Surrogate-model predictions

According to ML-HSE06, Al on Hf's site next to interstitial O in monoclinic HfO2 (remark: shallow levels aren't counted) has a position of the +2/+1 level above the VBM of 0.38 eV.